Rough figures, taken from calculations and perturbed at random.

Approximate DFT (r2SCAN) puts the acceptor ionization energy (0/−1) for a germanium–vacancy defect pair (Ge_C–V_C) in C (Fd-3m) at 1.48 eV.
With exchange and correlation described by approximate DFT (r2SCAN), the charge-state transition level (+1/0) referenced to the VBM for a gallium–selenium defect pair (Ga_As–Se_As) in GaAs is about -0.32 eV.
For a carbon–vacancy defect pair (C_O–V_O) in monoclinic HfO₂ (P2₁/c) (remark: C_O–v_O(+8) may not be converged; C_O–v_O(+6) may not be converged), approximate PBE0 gives the charge-state transition level (+8/+6) referenced to the VBM as about 1.20 eV.
The approximate PBE0 charge-state transition level (+1/−2) referenced to the VBM for a zirconium–vacancy defect pair (Zr_La–V_O) in hexagonal La₂O₃ is about 5.16 eV.
The approximate DFT (r2SCAN) functional places the charge-state transition level (−3/−5) referenced to the VBM for an arsenic–vacancy defect pair (As_Si–V_Si) in alpha-quartz SiO₂ (P3₂21) (remark: As_Si–v_Si(-3) may not be converged; As_Si–v_Si(-5) can rearrange into a lower defect; the host may rearrange around As_Si–v_Si(-5); As_Si–v_Si(-5) may not be converged) at about 6.3 eV.
What does approximate hybrid DFT (HSE06) give for the charge-state transition level (+1/0) referenced to the VBM of a germanium–magnesium defect pair (Ge_Al–Mg_Al) in AlN? 0.1 eV.
With approximate hybrid DFT (HSE06), the charge-state transition level (−2/−3) referenced to the VBM for an indium–vacancy defect pair (In_Ga–V_Ga) in β-Ga₂O₃ (remark: In_Ga–v_Ga(-3) may not be converged; In_Ga–v_Ga can rearrange into a lower defect) is 2.75 eV.
Approximate DFT (r2SCAN) puts the acceptor ionization energy (0/−1) for an aluminum dopant on a hafnium site (Al_Hf) in monoclinic HfO₂ at -0.1 eV.
At the approximate DFT (r2SCAN) level, the charge-state transition level (−2/−4) referenced to the VBM for a strontium–tantalum defect pair (Sr_Hf–Ta_Hf) in HfO₂ (Pca2₁) (remark: some electrons of Sr_Hf–Ta_Hf(-4) may be the host's own) is about 4.74 eV.
Applied to a calcium–silicon defect pair (Ca_Al–Si_Al) in α-Al₂O₃ (remark: some electrons of Ca_Al–Si_Al(-4) may be the host's own; the host may rearrange around Ca_Al–Si_Al(-4)), approximate PBE0 gives the charge-state transition level (−2/−4) referenced to the VBM as about 8.04 eV.
The charge-state transition level (−1/−2) referenced to the VBM obtained with approximate hybrid DFT (HSE06) for a nitrogen–vacancy defect pair (N_O–V_O) in monoclinic ZrO₂ (remark: at or just beyond a band edge in HSE06) is about 5.3 eV.
The approximate hybrid DFT (HSE06) acceptor ionization energy (0/−1) for a chlorine–vacancy defect pair (Cl_O–V_Al) in alpha-Al₂O₃ (R-3c) (remark: Cl_O–v_Al can rearrange into a lower defect) is 1.71 eV.
The table lists the approximate DFT (r2SCAN) charge-state transition level (0/−2) referenced to the VBM for Si on La's site next to Zr on La's site in hexagonal La2O3 (P-3m1) (remark: the host may rearrange around Si_La–Zr_La(0); the host may rearrange around Si_La–Zr_La(-2)) as about 4.5 eV.
As for a tellurium–vacancy defect pair (Te_Si–V_Si) in Si, the charge-state transition level (+1/0) referenced to the VBM with approximate hybrid DFT (HSE06) comes out at about 0.71 eV.
The entry for a hafnium–nitrogen defect pair (Hf_Al–N_O) in rhombohedral LaAlO₃ (R-3c) (remark: Hf_Al–N_O(+5) is lower with its parts further apart; Hf_Al–N_O(+5) may not be converged; Hf_Al–N_O(+4) has rearranged away from the named sites; Hf_Al–N_O(+4) may not be converged) records the approximate DFT (r2SCAN) charge-state transition level (+5/+4) referenced to the VBM as 0.18 eV.
For a nitrogen–silicon defect pair (N_P–Si_Ga) in GaP, the approximate hybrid DFT (HSE06) charge-state transition level (+1/0) referenced to the VBM is 1.57 eV.
Property: charge-state transition level (0/−2) referenced to the VBM; system: a chlorine–fluorine defect pair (Cl_O–F_O) in sapphire (Al₂O₃); approximate DFT (r2SCAN) value: 7.47 eV.
